Properties predicted by machine learning (not simulated directly)

Calculations on amorphous Na19Se81 with ML-r²SCAN+rVV10 (remark: a learned potential made the glass) yield a ΔE_f of -0.1 eV per atom.
Calculations on a-Al2O3–Y2O3–BaO–ZrO2 (35.9 mol% Al2O3, 20.3 mol% Y2O3, 21.9 mol% BaO, 21.9 mol% ZrO2) with ML-r²SCAN+rVV10 (remark: a learned potential made the glass) yield a ΔE_f of -3.5 eV per atom.